Estimates, from a fitted model

For each compound: ML-estimated highest phonon frequency [cm⁻¹]; ML-estimated modulus of compression [GPa]; ML-estimated mean atomic volume [Å³]; ML-estimated Debye temperature θ_D [kelvin]
Na₂Pr₂Ga₂Si₂O₁₁ | 960 125 11.95 520
PbS₂I | 390 24.3 28.9 140
Pr₅Zn₄ | 140 45.0 26.1 200
Br₁₀K₄PdRu | 270 14.3 31.0 140
Gd₂CaO₄ (No. 139) | 620 113 14.46 390
Y₂C₃N₆ | 2200 88 14.42 430
LaB₃H₁₂ | 2600 21.6 10.88 330
SrLaNdO₄ | 580 102 16.32 370